Machine-learning estimates, not calculations

formula	space group	case	theory	remark	result
4H-SiC	-	Cr on the C sublattice with a single C vacancy as its nearest neighbour	ML-HSE06	shallow levels aren't counted	position of the 0/-1 level above the VBM 2.37 eV
Si	Fd-3m	+1 state of W_Si + V_Si complex, diamond-cubic	surrogate r2SCAN	-	kinetic barrier to long-range diffusion 1.96 eV